Output of a DFT surrogate for known or invented materials (not calculations)

Calculations on C9H14AgV3O5 in P-1 with ML-HSE06 hybrid DFT yield a predicted minimum direct energy gap of 3.13 eV.

Calculations on VO(BO3) in P3 (at 300 K) with ML-r²SCAN+U yield a thermal-conductivity-weighted median phonon group velocity of 2.77 km s⁻¹.

With ML-r²SCAN+rVV10 with HSE06 band edges, we obtain for a substitutional carbon impurity at the antimony site in SbGa in P6_3mc (growth conditions giving the lowest defect formation energy) (remark: further charges may be stable) a formation energy (charge +2, Fermi level at VBM) of 3.81 eV.

Calculations on CuBiS2 in P2_1/c with ML-r2SCAN meta-GGA yield a highest zone-center longitudinal optical phonon frequency of 316 1/cm.

Calculations on CuIr2Ca3Y3 in P-62m with ML-r2SCAN meta-GGA yield a minimum unscreened plasma energy over polarizations of 2.15 eV.

Calculations on Ru3Mn4V in I4/mmm with ML-r2SCAN meta-GGA yield a largest principal plasma frequency of 4.08 eV.

With ML-r2SCAN meta-GGA, we obtain for Cr3HfSe in Pnma a DOS(E_F) (with SOC) of 0.455 per eV per atom.

Calculations on Zn2Au4GaY in P4/mmm with ML-r2SCAN meta-GGA yield a largest principal plasma frequency of 6.73 eV.

Calculations on Ca2OS in Cmc21 with ML-r2SCAN meta-GGA yield a predicted a_V (lowest direct gap) of -0.11 eV.

With ML-r²SCAN+U and HSE06, we obtain for SrCo2Ti2O8 in P-43n an elastic stiffness C11 of 230 GPa.

With ML-r2SCAN meta-GGA, we obtain for Pd3Cr2Ta4S12 in Imm2 a smallest intraband plasma frequency of 0.61 eV.

With ML-r2SCAN meta-GGA, we obtain for TiPdBi2 in Pnma an ε_1 at 633 nm of 2.7.

Calculations on KPt2Se3 in R-3m with ML-r²SCAN+rVV10 yield a Θ_D from the first moment of the phonon DOS of 284 K.

Calculations on YCd in P4/mmm with ML-r2SCAN meta-GGA yield an imaginary part of the interband dielectric function at 5 eV of 4.93.

Calculations on Co2Sc3 in P4/mbm with ML-r2SCAN meta-GGA yield a lowest plasmon excitation energy of 12.3 eV.

With ML-r2SCAN meta-GGA, we obtain for Ba3As4Ge2 in C2/m an elastic stiffness C11 of 66 GPa.